Properties predicted by machine learning for possibly hypothetical materials

[ML-r2SCAN meta-GGA] (100)-oriented K2Cu(H2P2O7)2·2H2O surface in P-1, from the bulk band edges: ionization potential = 6.34 eV
[ML-HSE06 hybrid DFT] (01-1)-oriented VCuK2Se2S2 surface in P-1, from the bulk band edges: ionization potential = 5.00 eV
[ML-r2SCAN meta-GGA] (110)-oriented CaBaF4 surface in Cmcm, from the bulk band edges: ionization potential = 7.45 eV
[ML-HSE06 hybrid DFT] La3AlOTe5 in Pnma, (101) surface, from the bulk band edges: ionization potential = 5.32 eV
[ML-r²SCAN+U] (3-2-12)-oriented NiHgO3 surface in R-3, from the bulk band edges: ionization potential = 6.65 eV
[ML-r²SCAN+U] (100)-oriented GaScMgO4 surface in Imma, from the bulk band edges: ionization potential = 6.92 eV
[ML-HSE06 hybrid DFT] (023)-oriented Nb2Cu3K3Se8 surface in C2/c, from the bulk band edges: ionization potential = 5.10 eV
[ML-HSE06 hybrid DFT] (1-11)-oriented InGeTaSe5 surface in P-1, from the bulk band edges: ionization potential = 5.70 eV
[ML-HSE06 hybrid DFT] ZnP2 in P43212, (101) surface, from the bulk band edges: ionization potential = 5.77 eV
[ML-r²SCAN+rVV10] (011)-oriented Zn3Te2Se surface in Imm2, from the bulk band edges: ionization potential = 5.52 eV
[ML-r2SCAN meta-GGA] (11-20)-oriented CuDy3GeS7 surface in P63, from the bulk band edges (remark: 4f levels left out): ionization potential = 4.56 eV
[ML-HSE06 hybrid DFT] Mg4ZnTe5 in Imma, (011) surface, from the bulk band edges: ionization potential = 5.50 eV
[ML-r²SCAN+U] Ca5MgO6 in C2/m, (010) surface, from the bulk band edges: ionization potential = 4.43 eV
[ML-HSE06 hybrid DFT] (010)-oriented BiMnO5P surface in P21/c, from the bulk band edges: ionization potential = 7.00 eV
[ML-HSE06 hybrid DFT] (101)-oriented LiSbSe2 surface in Pnma, from the bulk band edges: ionization potential = 5.29 eV
[ML-HSE06 hybrid DFT] Ra3Ge2B6O16 in P-1, (1-10) surface, from the bulk band edges: ionization potential = 7.10 eV
[ML-HSE06 hybrid DFT] KAc3Fe2Mo2O14 in C2/c, (100) surface, from the bulk band edges: ionization potential = 5.71 eV
[ML-r²SCAN+rVV10] (11-23)-oriented EuRb4I6 surface in R-3c, from the bulk band edges: ionization potential = 3.28 eV
[ML-r²SCAN+rVV10] (100)-oriented Sr5P4 surface in Cmce, from the bulk band edges: ionization potential = 4.64 eV
[ML-HSE06 hybrid DFT] B2Se3 in R32, (11-20) surface, from the bulk band edges: ionization potential = 6.16 eV
[ML-HSE06 hybrid DFT] lithium cyanamide (Li2CN2) in C2/m, (20-1) face, from the bulk band edges: ionization potential = 5.50 eV
[ML-r²SCAN+rVV10] (11-2)-oriented NaZnYTe3 surface in C2/c, from the bulk band edges: ionization potential = 5.04 eV
[ML-r2SCAN meta-GGA] ScCuS2 in P212121, (001) surface, from the bulk band edges: ionization potential = 5.66 eV
[ML-HSE06 hybrid DFT] (001)-oriented MoYO4 surface in P21/c, from the bulk band edges: ionization potential = 5.55 eV